crystal & symmetry & case & method & remark & result \\
\hline
W$_{9}$SeO$_{30}$ & #4 & - & ML-HSE06 hybrid DFT & - & formation energy per atom -1.89 eV/atom \\
LaRb$_{3}$AlNb$_{3}$O$_{12}$ & #167 & - & ML-TASK & - & predicted energy band gap 3.59 eV \\
Ba5SiO4Br6 & C2/c & - & ML-r2SCAN+rVV10 & - & electron effective mass 0.47 mₑ \\
In0.5Ga0.5P/Hg0.125Zn0.875S0.0625Se0.9375 on InP(001) & - & - & ML-HSE06 with spin–orbit coupling & this method failed a lab check & conduction band offset ΔE$_{c}$ (positive if lower in the first layer) -0.14 eV \\
SnB$_{2}$O$_{2}$N$_{2}$ & #161 & - & ML-r2SCAN meta-GGA & - & electronic contribution to the dielectric constant 4.07 \\
interface of InGaAs (In fraction 0.5625) with Zn$_{0.5625}$Cd$_{0.25}$Mg$_{0.1875}$Se on a (001) InAs substrate & - & - & ML-HSE06 with spin–orbit coupling & this method failed a lab check & conduction band offset ΔE$_{c}$ (positive if lower in the first layer) 0.64 eV \\
Ca$_{6}$TeSe$_{2}$O$_{3}$(0001) surface & #174 & - & ML-r2SCAN meta-GGA & - & valence band maximum below the vacuum level 4.84 eV \\
monolayer SnO contacted by CuZn(110) & - & - & ML-r2SCAN+rVV10 with HSE06 band edges & this method failed a lab check & E$_{c}$ − E$_{F}$ at the interface 1.44 eV \\
lead copper antimonide (Pb$_{6}$CuSb) & #12 & - & ML-r2SCAN meta-GGA & - & formation energy per atom 0.06 eV/atom \\
silver cadmium gallium telluride (AgCd$_{2}$GaTe$_{4}$) & #121 & - & ML-r2SCAN and r2SCAN+rVV10 & - & electronic contribution to the dielectric constant 8.6 \\
amorphous Mo$_{0.7}$Ga$_{0.3}$O$_{1.85}$ in contact with GaN & - & - & ML-r2SCAN with hybrid band edges & a learned potential made the glass; this method failed a lab check & conduction band offset ΔE$_{c}$ (positive if lower in the semiconductor) 0.90 eV \\
amorphous Hf47Al33Zr20 oxide & - & - & ML-r2SCAN+rVV10 & a learned potential made the glass & mass density ρ$_{m}$ 6.98 g/cm3 \\
La$_{14}$ScIn intermetallic & #123 & - & ML-r2SCAN meta-GGA & - & predicted energy band gap 0.00 eV \\
beryllium nickel oxide (Be$_{2}$NiO$_{3}$) & #36 & (010) face & ML-r2SCAN meta-GGA & - & surface energy 1.21 J m⁻² \\
chromium germanide (Cr$_{2}$Ge) & #140 & (001) face & ML-r2SCAN meta-GGA & - & surface energy 1.39 J m⁻² \\
YCr$_{4}$Al$_{8}$ intermetallic & #139 & (103) face & ML-r2SCAN meta-GGA & - & oxygen adsorption energy calculated with the r²SCAN functional -2.27 eV \\